Properties predicted by machine learning for possibly hypothetical materials (not simulated directly).

ScAg2V4 in I4/mmm, #139 by ML-r2SCAN meta-GGA → predicted E_gap 0.0 eV
KLuMg6S8 in Fm-3m, #225 by ML-r2SCAN meta-GGA (remark: without LO-TO splitting) → maximum zone-center phonon frequency (no LO-TO splitting) 374 cm-1
TiPt3Al2 in P-3m1, #164 by ML-r2SCAN meta-GGA → formation enthalpy -1.0 eV per atom
Ni2RhIr2 in Cmcm by ML-r²SCAN+rVV10 → shear modulus G 141 GPa
Sn3GePBrO8 in Ama2 by ML-r2SCAN meta-GGA → formation enthalpy -1.7 eV per atom
Na6Mn3VMoF26 in P3 by ML-r²SCAN+U (remark: without LO-TO splitting) → maximum zone-center phonon frequency (no LO-TO splitting) 719 cm-1
K2CoAuO4 in I4/mcm, #140 by ML-HSE06 hybrid DFT → high-frequency dielectric constant 3.7
Mg dissolved in Co at 750 K by ML-r2SCAN meta-GGA → grain boundary segregation free energy -0.5 eV
junction between InAs and In0.5625Al0.4375As0.3125Sb0.6875, strained to InAs (001) by ML-HSE06+SOC (remark: this method failed a lab check) → band offset VBM(InAs) − VBM(In0.5625Al0.4375As0.3125Sb0.6875) -0.4 eV
Na6Zn3IrRh2F21 in Iba2, #45 by ML-r²SCAN+rVV10 → bulk elastic modulus 70 GPa
a-Si0.6Sr0.16Ca0.14B0.1OxNy (N/(N+O) = 0.2) by ML-r²SCAN with HSE06's shift (remark: a learned potential made the glass; this method failed a lab check) → predicted optical band gap (Tauc) 5.6 eV
W(110) on SnO2(101) by ML-r²SCAN+rVV10 with HSE06 band edges → electron Schottky barrier -0.3 eV
a-Zn0.57W0.43O1.86 by ML-r2SCAN meta-GGA (remark: a learned potential made the glass) → static k value 12
USb2(021) surface in Cmmm, #65 by ML-RPBE → RPBE adsorption energy of H 0.2 eV
junction between In0.125Al0.375Ga0.5N and In0.3125Al0.5625Ga0.125N, strained to Al0.5625Ga0.4375N (0001) by ML-HSE06+SOC (remark: this method failed a lab check) → band offset CBM(In0.3125Al0.5625Ga0.125N) − CBM(In0.125Al0.375Ga0.5N) -0.4 eV
Ta3Ru4Zn(111) surface in Pmmm, #47 by ML-r2SCAN meta-GGA → vacuum work function 4.2 eV
Pt(001) on Y2O3(110) by ML-r²SCAN+rVV10 with HSE06 band edges → electron Schottky barrier 3.0 eV
orthorhombic FeSe2(101) grown on perovskite KMgH3(100) by ML-r²SCAN+rVV10 with HSE06 band edges → band offset VBM(FeSe2) − VBM(KMgH3) 0.9 eV
SrCaTc2O8 in I-4 by ML-r2SCAN meta-GGA → r2SCAN-calculated ε_inf 4.5
Zr4TiN5(100) surface in I4/m, #87 by ML-r2SCAN meta-GGA → specific surface energy 1.9 J m-2
SrGaO(AsO4) in C2/c, #15 by ML-HSE06 hybrid DFT → high-frequency dielectric constant 3.2
ZrMo6In5 in Cmmm, #65 by ML-r2SCAN meta-GGA → predicted E_gap 0.0 eV
TaNb4Bi4 in I4/m, #87 by ML-r²SCAN+rVV10 → predicted E_gap 0.0 eV
RbNiF3 in Pm-3m by ML-HSE06 hybrid DFT → predicted E_gap 6.3 eV